Pd8InAl2 (space group C2/m) by ML-r2SCAN → plasma frequency ω_p 5.10 eV
ScW2B4 (space group Immm) by ML-r2SCAN → unscreened plasma frequency ω_p from the r²SCAN functional 4.99 eV
Pd3Ru3AsP2 (space group P-62m) by ML-r2SCAN → plasma frequency ω_p 3.21 eV
Sr6Cu6AgPd9 (space group R3m) by ML-r2SCAN → plasma frequency ω_p 3.30 eV
La4Sn5Bi2 (space group P2/m) by ML-r2SCAN → plasma frequency ω_p 3.04 eV
Y2Zn3 (space group Cmmm) by ML-r2SCAN → plasma frequency ω_p 3.73 eV
Ba2Ru2P2N (space group C2/m) by ML-r2SCAN → plasma frequency ω_p 2.97 eV
Zr3Ru2OsB3 (space group Imm2) by ML-r2SCAN → plasma frequency ω_p 3.31 eV